Estimated by a model fitted to DFT

Compound	System	Method	Remark	(-/2-) level relative to the valence band maximum [eV]
2H-tungsten diselenide	nearest-neighbor F$_{\mathrm{i}}$–Sn$_{\mathrm{W}}$ pair	estimated HSE	shallow levels aren't counted	0.78